formula	functional	conduction offset (film less substrate) [eV]
Fm3̄m magnesium selenide (100)/Pa3̄ platinum diphosphide (110) interface	ML-r2SCAN+rVV10 with HSE06 band edges	-0.01